Formula & Symmetry & System & Functional & Remark & Transition level above valence band (+1/0) [eV] \\
\hline
BaPtAs2O5 & Pnma, orthorhombic & As_i center & ML-DFT-HSE06 & further charges may be stable & 1.92 \\
Sb2TeSe2 & R3m & Cl on Se's site & ML-r2SCAN+rVV10 with HSE06 band edges & further charges may be stable & 0.67 \\
barium bismuth tantalate & Cmc2_1, orthorhombic & v_Ta center & ML-DD-RSH-CAM & further charges may be stable & 1.12 \\
Al4SiO4 & Fm-3m, cubic & C_O center & ML-r2SCAN with HSE06 band edges & further charges may be stable & 0.97 \\
Cu2CdGeTe3S & Cm, monoclinic & Ga_Cd center & ML-DFT-HSE06 & further charges may be stable & 0.76 \\
Te6Sc10O33 & P-1 & S on Te's site & ML-r2SCAN with HSE06 band edges & further charges may be stable & 1.17 \\
BiRuSe & P2_1/c, monoclinic & Br_Se center & ML-r2SCAN with HSE06 band edges & further charges may be stable & 0.88 \\
Cu2CdSiTeS3 & Cm, monoclinic & Cd_Cu center & ML-r2SCAN+rVV10 with HSE06 band edges & further charges may be stable & 1.70 \\
RbKGeSeS2 & C2/m, monoclinic & S_K center & ML-DFT-HSE06 & further charges may be stable & 1.04 \\
InSi4S & R-3m, rhombohedral & In_Si center & ML-r2SCAN with HSE06 band edges & further charges may be stable & 0.10 \\
Nb2S5 & C2/c & interstitial S & ML-DFT-HSE06 & further charges may be stable & 0.45 \\
CdBeSe2 & Pna21 & interstitial Se & ML-r2SCAN with HSE06 band edges & further charges may be stable & 0.54 \\
Li6Co2O7 & P-1, triclinic & Co_Li center & ML-r2SCAN with HSE06 band edges & further charges may be stable & 2.05 \\
MgZnSe2 & P-4m2, tetragonal & Li_Mg center & ML-DD-RSH-CAM & further charges may be stable & 0.43 \\
MgZnSeS & R3m & Cr on Mg's site & ML-DFT-HSE06 & further charges may be stable & 0.61 \\
double perovskite Cs2NaErCl6 & - & Zr_Er center & ML-r2SCAN+rVV10 with HSE06 band edges & further charges may be stable; 4f levels left out & 4.13 \\